ML estimates (not simulated directly):

When IrLi2C (P6_3/mmc) is calculated with ML-r²SCAN, the R(633 nm) is 47.5 %.

We ran ML-r²SCAN shifted to the HSE06 gap on LaSrKH6 (P3) and found that its Δn at 589 nm is 0.031.